Neural-network predictions for materials that may not exist.

When crystalline Zr3W on amorphous SiO2 is calculated with ML-r²SCAN (remark: a learned potential made the glass; this method failed a lab check), the effective work function is 3.6 eV.

When KLiLa2O4 [Cmcm, orthorhombic] is calculated with ML-r²SCAN, the formation energy is -2.9 eV per atom.

We ran ML-PBEsol on the LuRuS2(100) surface [Pnma, orthorhombic] and found that its work function is 4.6 eV.

We ran ML-r2SCAN with HSE06 band edges on LaIr2 on top of Si(001), with Se segregated at the interface (remark: this method failed a lab check) and found that its electron barrier is 0.4 eV.

We ran ML-r2SCAN+rVV10 on a-Nb-Ti-O (cation ratio Nb:Ti = 56:44) (remark: a learned potential made the glass) and found that its density is 4.2 g/cm³.

We ran ML-HSE06 on a (331)-oriented surface of potassium selenide (K2Se) [Fm-3m, cubic] (from the bulk band edges) and found that its ionization potential is 4.4 eV.

When Ni on In's site in Na3Tm2InSe6 [C2/m] is calculated with ML-DD-RSH-CAM (remark: further charges may be stable; 4f levels left out), the transition level above valence band (+1/0) is 0.2 eV.

When the junction between Ga0.75In0.25Sb and Al0.8125In0.1875Sb, (001) orientation, at the in-plane lattice constant of AlSb is calculated with ML-HSE06 + spin-orbit coupling (remark: this method failed a lab check), the hole barrier from the first layer into the second is 0.4 eV.

We ran an ML model of a learned potential on a-Sr-Si-O (cation ratio Sr:Si = 56:44) and found that its density is 3.7 g/cm³.

When Ta(110) on TaN(10−10) (tungsten carbide structure) is calculated with ML-r2SCAN+rVV10 (remark: this method failed a lab check), the work of separation is 4.0 J/m².

We ran ML-r2SCAN+rVV10 on Y2MnBBi [C2/m, monoclinic] and found that its formation energy is -0.6 eV per atom.

When monolayer α-In2Se3 (tetrahedral In down) on TiN(110) is calculated with ML-r2SCAN+rVV10, the unrelaxed work of separation is 2.8 J/m².

When the (100) surface of Fe4Rh3Ir9 [P-42m] is calculated with ML-r²SCAN, the surface energy is 2.8 J/m².

We ran ML-r²SCAN on a dilute P solute in Hf [P63/mmc] and found that its heat of solution from its element is -0.8 eV.

When the Zr2P4S11F6(001) surface [P21/m, monoclinic] is calculated with ML-r2SCAN+rVV10, the ionization potential is 6.8 eV.

We ran ML-r²SCAN on pseudobrookite-type Sc2TiO5 (remark: without LO-TO splitting) and found that its highest zone-center phonon frequency is 766 cm⁻¹.

When tellurium vacancy hopping in Ni3TiTe4 [P-43m, cubic] (path: the easiest) is calculated with ML-r2SCAN on a learned potential's paths, the migration barrier is 1.4 eV.

We ran ML-r²SCAN on crystalline ZrPdC2 on amorphous Al2O3 (remark: a learned potential made the glass; this method failed a lab check) and found that its effective work function is 4.1 eV.

When lithium strontium orthosilicate (Li2SrSiO4) [P-6m2, hexagonal] is calculated with ML-r²SCAN, the electronic permittivity by r2SCAN is 2.8.

We ran ML-r²SCAN on SMnAg2Sb2 [P3m1, trigonal] and found that its bulk modulus is 60 GPa.

When a-Te-Ba-Zr-O (cation ratio Te:Ba:Zr = 72:21:7) is calculated with ML-r2SCAN+rVV10 (remark: a learned potential made the glass), the formation energy is -1.7 eV/atom.

We ran ML-r²SCAN on ScIr on top of CdZnTe2(001) and found that its interface energy is 0.5 J/m².

When Ra2PuO4 [P4/nmm, tetragonal] is calculated with ML-r2SCAN+U, the bulk modulus is 91 GPa.

We ran an ML model of a dielectric-dependent hybrid + spin-orbit coupling on the junction between AgTaO3 and Ba0.5Ca0.5Hf0.25Sn0.75O3, (001) orientation, at the in-plane lattice constant of PrScO3 (remark: this method failed a lab check) and found that its hole barrier from the first layer into the second is 1.2 eV.